| Compound | Theory | Remark | Conduction-edge offset (barrier for electrons) [eV] |
|---|---|---|---|
| As<sub>0.6</sub>Zr<sub>0.4</sub>O<sub>2.3</sub>/ML WS<sub>2</sub> heterojunction | ML-r2SCAN with hybrid band edges | a learned potential made the glass; this method failed a lab check | 1.06 |
| MgO<sub>0.73</sub>N<sub>0.18</sub>/SiGe<sub>3</sub> heterojunction | ML-r2SCAN with hybrid band edges | a learned potential made the glass; this method failed a lab check | 1.15 |
| GaDyO<sub>3</sub>/ML WSe<sub>2</sub> heterojunction | ML-r2SCAN with hybrid band edges | a learned potential made the glass; this method failed a lab check; 4f levels left out | 1.30 |
| Si<sub>0.8</sub>Ba<sub>0.2</sub>O<sub>1.8</sub>/InGaAs<sub>2</sub> heterojunction | ML-r2SCAN with hybrid band edges | a learned potential made the glass; this method failed a lab check | 3.81 |